Estimated by a model fitted to DFT

| crystal | symmetry | case | functional | result |
|---|---|---|---|---|
| 4H-SiC | - | extra, interstitial nickel atom beside a missing silicon atom | ML-HSE06 | binding energy associated with v_Si(0) + Ni_i(0) → v_Si–Ni_i(0) 3.08 eV |
| polar orthorhombic HfO2 | Pca21 | complex of one Be atom in an interstitial position and Re on the Hf sublattice at nearest-neighbour separation | ML-estimated HSE06 | energy gain upon Re_Hf(+2) + Be_i(+2) → Re_Hf–Be_i(+4) -0.45 eV |